Output of a DFT surrogate (not first-principles results).

Sb2SeS2 in Pnma, at a temperature of 300 K by ML-DFT-r2SCAN → lattice contribution to thermal conductivity in the isotopically pure limit 1.2 W/(m K)
ordered Tl2Te0.5Se0.5 in P21/m, at a temperature of 300 K by ML-r2SCAN+rVV10 → lattice contribution to thermal conductivity in the isotopically pure limit 0.4 W/(m K)
ordered Sn0.75Ge0.25Se in P-4, at a temperature of 300 K by ML-r2SCAN+rVV10 → lattice contribution to thermal conductivity in the isotopically pure limit 1.5 W/(m K)
bismuth triborate in C2/c, at a temperature of 300 K by ML-DFT-r2SCAN → lattice contribution to thermal conductivity in the isotopically pure limit 4 W/(m K)
SrZn2P2 in I-42d, temperature: 300 by ML-r2SCAN+rVV10 → isotopically pure average lattice thermal conductivity at 300 K (r2SCAN, BTE) 4 W/(m K)
NaAuTeS in Cc, at a temperature of 300 K by ML-r2SCAN+rVV10 → lattice contribution to thermal conductivity in the isotopically pure limit 1.3 W/(m K)
Ga3AsSe6 in P-1 by ML-r2SCAN+rVV10 → isotopically pure average lattice thermal conductivity at 300 K (r2SCAN, BTE) 1.5 W/(m K)
BaPb2Zr2O7 in Pmn21 by ML-DFT-r2SCAN → isotopically pure average lattice thermal conductivity at 300 K (r2SCAN, BTE) 1.5 W/(m K)
Ti8Si2Pb9O36 in Cmce, at a temperature of 300 K by ML-DFT-r2SCAN → lattice contribution to thermal conductivity in the isotopically pure limit 1.7 W/(m K)
Li6MoN4 in P42/nmc, at a temperature of 300 K by ML-DFT-r2SCAN → lattice contribution to thermal conductivity in the isotopically pure limit 9 W/(m K)
Ba3SbN in P63/mmc by ML-r2SCAN+rVV10 → isotopically pure average lattice thermal conductivity at 300 K (r2SCAN, BTE) 1.5 W/(m K)
NaLaTaSbO7 in C2/m, temperature: 300 by ML-DFT-r2SCAN → isotopically pure average lattice thermal conductivity at 300 K (r2SCAN, BTE) 2.8 W/(m K)